# Surrogate-model predictions for real and hypothetical materials (not simulated directly)

1. Zn2CdO3 [Cc], V_O center, growth conditions giving the lowest defect formation energy: ML-r2SCAN+rVV10 with HSE06 band edges (remark: further charges may be stable) defect formation energy E^f for a mid-gap Fermi level -0.08 eV